ML-r2SCAN+rVV10 gives amorphous La78Hf17Al5 oxide (remark: a learned potential made the glass) a density of 6.64 g/cm³.
ML-r2SCAN+rVV10 predicts that the Ru (11-20)–1L-TiS3 interface has a work per unit area to rigidly separate the interface of 5.06 J/m2.
ML-r2SCAN gives ScB2 (space group P6/mmm, No. 191) an intrinsic resistivity at 300 K of 8.3 μΩ-cm.
ML-r2SCAN+U and HSE06 predicts that maricite-type AgMnVO4 has a clamped-ion dielectric permittivity ε(∞) of 4.62.
ML-r2SCAN gives a PdMgBi2(10-10) slab (space group P-3m1, No. 164) a surface energy of 0.57 J/m2.
ML-r2SCAN predicts that Hg·NH3 (space group Aem2, No. 39) has an αV/3 at room temperature of 23.0 ppm/°C.
ML-r2SCAN+rVV10 with HSE06 band edges predicts that the CeO2 (111)/Rb2PtCl6 (111) heterojunction has a band offset VBM(film) − VBM(substrate) of 0.59 eV.
ML-G0W0 with spin-orbit coupling gives Cs2RbGaAs2 (space group Ibam, No. 72) a predicted band gap Eg of 1.53 eV.